ML-r2SCAN+rVV10 gives trigonal Mn₃Si₂Se₆ (P3̄1c) a CBM effective mass of 1.03 m0. ML-r2SCAN+rVV10 predicts that KBeCsTe (F-43m) has a CBM effective mass of 0.67 m0.